TlScS2 (P21)
functional: ML-r²SCAN+rVV10
mean lattice thermal conductivity with one isotope of each element at 300 K by the Boltzmann equation in r2SCAN: 1.08 W/(m K)

BePS2Br (P21), temperature: 300
functional: ML-r2SCAN meta-GGA
mean lattice thermal conductivity with one isotope of each element at 300 K by the Boltzmann equation in r2SCAN: 2.58 W/(m K)

SrPbCdO2Br2 (Cm), evaluated at temperature T = 300 K
functional: ML-r2SCAN meta-GGA
isotopically pure lattice thermal conductivity: 1.36 W/(m K)

ZnGeTeO6 (P312), evaluated at temperature T = 300 K
functional: ML-r2SCAN meta-GGA
isotopically pure lattice thermal conductivity: 7.7 W/(m K)

MnNi2O4 (I41/a), at 300 K
functional: ML-r²SCAN+U
isotopically pure lattice thermal conductivity: 27.1 W/(m K)

Sr4NiO5 (P-3m1), evaluated at temperature T = 300 K
functional: ML-r²SCAN+U
isotopically pure lattice thermal conductivity: 3.8 W/(m K)

ordered CaTe0.75Se0.25 (P212121), evaluated at temperature T = 300 K
functional: ML-r²SCAN+rVV10
isotopically pure lattice thermal conductivity: 1.91 W/(m K)

FeTiSnO6 (P2), evaluated at temperature T = 300 K
functional: ML-r²SCAN+U
isotopically pure lattice thermal conductivity: 7.4 W/(m K)

SrFe(BO3)F2 (P-62c)
functional: ML-r2SCAN meta-GGA
mean lattice thermal conductivity with one isotope of each element at 300 K by the Boltzmann equation in r2SCAN: 1.52 W/(m K)

In5Sb3Te3 (Pmm2)
functional: ML-r²SCAN+rVV10
mean lattice thermal conductivity with one isotope of each element at 300 K by the Boltzmann equation in r2SCAN: 2.42 W/(m K)

CuScTe2 (C2/m), evaluated at temperature T = 300 K
functional: ML-r²SCAN+rVV10
isotopically pure lattice thermal conductivity: 2.91 W/(m K)

MnZn2Ga2P4 (Pbcm), at 300 K
functional: ML-r²SCAN+rVV10
isotopically pure lattice thermal conductivity: 4.3 W/(m K)

KOsF6 (potassium hexafluoroosmate(V)) (R-3), evaluated at temperature T = 300 K
functional: ML-r2SCAN meta-GGA
isotopically pure lattice thermal conductivity: 0.89 W/(m K)

SrSi4O9 (C2), evaluated at temperature T = 300 K
functional: ML-r2SCAN meta-GGA
isotopically pure lattice thermal conductivity: 5.9 W/(m K)

Ca2TiS4 (Pbam)
functional: ML-r²SCAN+rVV10
mean lattice thermal conductivity with one isotope of each element at 300 K by the Boltzmann equation in r2SCAN: 1.90 W/(m K)

Cs2KRuF6 (Fm-3m), at 300 K
functional: ML-r2SCAN meta-GGA
isotopically pure lattice thermal conductivity: 1.22 W/(m K)